Crystal, Symmetry, Case, Theory, Energy cost of swapping two nearby atoms [eV]
Al₄Si₇Ir₂₄Rh, No. 25, "Ir–Si antisite pair, charge: 0", ML-DFT-r2SCAN, 1.65
Co4GaMg3, Pmmm, "Mg and Ga on each other's sites, charge: 0", ML-DFT-r2SCAN, 0.15
RhSn4, P3121, "Rh and Sn on each other's sites, charge: 0", ML-DFT-r2SCAN, 2.40
ZrNi₂Si₂, No. 139, "Ni–Si antisite pair, charge: 0", ML-DFT-r2SCAN, 2.19
AgCr₂S₄, No. 12, "Cr–Ag antisite pair, charge: 0", ML-DFT-r2SCAN, 1.04
CaNi10P6, Pnma, "Ni and Ca on each other's sites, charge: 0", ML-DFT-r2SCAN, 2.92
U₂Ti₃Si₄, No. 14, "Ti–Si antisite pair, charge: 0", ML-DFT-r2SCAN, 2.74
ScCrNbO₆, No. 163, "Nb–Sc antisite pair, charge: 0", ML-r²SCAN+U, 0.33
Fe₈In₂Ge, No. 12, "In–Fe antisite pair, charge: 0", ML-DFT-r2SCAN, 0.57
Sc₂Se₂S, No. 12, "S–Se antisite pair, charge: 0", ML-DFT-r2SCAN, -0.03
BaNi₂Al₉, No. 191, "Al–Ni antisite pair, charge: 0", ML-DFT-r2SCAN, 2.53
Ta₂NbWS₈, No. 44, "Nb–W antisite pair, charge: 0", ML-DFT-r2SCAN, -0.11
Y5Hf3N8, P4/mmm, "Hf and Y on each other's sites, charge: 0", ML-DFT-r2SCAN, -0.25
PmN, No. 164, "Pm–N antisite pair, charge: 0", ML-r²SCAN+rVV10, 11.31
Y₅Mo₂O₁₂, No. 5, "Mo–Y antisite pair, charge: 0", ML-r²SCAN+U, 2.19
SnB₂Se₃, No. 63, "Sn–Se antisite pair, charge: 0", ML-r²SCAN+rVV10, 3.26
ScCu₃, No. 221, "Cu–Sc antisite pair, charge: 0", ML-DFT-r2SCAN, 1.22
Ti₄Ni₁₅Al, No. 64, "Ti–Ni antisite pair, charge: 0", ML-DFT-r2SCAN, 1.17
Zr3TiC4, R-3m, "Ti and Zr on each other's sites, charge: 0", ML-DFT-r2SCAN, 0.07
Ni2IrPt2, I4mm, "Pt and Ir on each other's sites, charge: 0", ML-DFT-r2SCAN, -0.10
As₂S₃, No. 2, "As–S antisite pair, charge: 0", ML-r²SCAN+rVV10, 1.68
Tl₂SrS₂, No. 166, "Tl–S antisite pair, charge: 0", ML-DFT-r2SCAN, 4.13
La₃Ga₄Pt₆Au₃, No. 157, "Ga–Pt antisite pair, charge: 0", ML-DFT-r2SCAN, 0.67
MnFeF₅, No. 63, "Fe–Mn antisite pair, charge: 0", ML-r²SCAN+U, 0.71